These calculated values have been blurred a little, so none is exact

4H-SiC, one Sc atom in place of a host Si atom paired with substitutional Mg on the Si site at nearest-neighbour distance | approximate HSE06 | transition level above valence band (0/-1): 0.93 eV